Estimates, from a fitted model

# ML-estimated bulk modulus [GPa]; ML-estimated energy of formation [eV/atom]; ML-estimated melting point [K]; ML-estimated room-temperature thermal conductivity [W m⁻¹ K⁻¹]; ML-estimated volume per atom [Å³/atom]
Ba4Ca3Ga6As2S13, 45.7 -1.59 1500 0.90 24.4
ZnMg2O4, 151 -2.36 1800 7.0 10.29
dysprosium indate (DyInO3), 165 -2.92 2300 9.1 13.99
Lu5Y3O12, 153 -3.92 2600 7.2 14.34
TeS7F2, 13.8 -0.42 460 1.21 23.8
LuCoAu2, 136 -0.49 1500 19.6 17.27
Hg2WO5, 64 -1.35 970 1.51 14.29
W3Gd7, 58 0.05 1500 6.0 26.6
Bi0.3As0.7, 47.5 -0.03 820 5.2 25.3
Mo2MgLu, 102 0.00 1600 26.1 19.37
TiLu6O12 (R-3), 163 -3.73 2400 2.64 12.90
Ba2Co2BrF7, 51 -3.07 1200 1.35 16.40
Nb3Ti2Pr3Yb2O19, 151 -3.46 2100 1.79 12.62
La0.95Ba0.05 (P6_3/mmc), 26.0 -0.02 1100 8.5 38.1
BiAs, 44.3 -0.04 720 6.3 28.1
TaC2, 321 -0.33 3100 51 9.69
Ru0.81Hf0.19, 253 -0.19 2300 24.2 14.97
Al2Si0.935O4.408F1.17H0.83, 130 -3.18 1500 6.5 9.32
Re2Sb, 209 0.11 2100 14.1 17.02
W2KO6, 150 -2.24 1600 11.0 13.75
NbK3Se4, 17.1 -1.25 1100 0.93 32.5
InNb2Si, 144 -0.36 1800 22.3 17.95
NbCrGe, 175 -0.34 1900 5.5 14.91
HgCrBa3IO9, 61 -2.09 1400 0.86 17.10